Task: estimate the ML-r2SCAN+rVV10 with HSE06 band edges result for a monoclinic Ga2O3 (100)/InPO4 (010) junction, lattice match 2.
Answer: valence band offset of Ga2O3 with respect to InPO4 1.74 eV

Task: estimate the ML-r2SCANh result for Li4Nb8Zn2B2O27 (space group P41).
Answer: formation enthalpy -2.70 eV per atom

Q: What does ML-r2SCAN+rVV10 give for Si-terminated Mo3Si (110) covered by Cu (001) (remark: this method failed a lab check)?
A: The W_sep is 3.25 J m-2.

Task: estimate the ML-r2SCAN result for ZnS (001) contacted by VPt2.
Answer: specific interface energy γ_i 1.45 J m-2